Properties predicted by machine learning for possibly hypothetical materials (not first-principles results):

We ran ML-PBEsol on the (100) surface plane of Co3Al12CaSr2 [Pm, #6] and found that its surface energy per unit area is 1.1 J/m^2.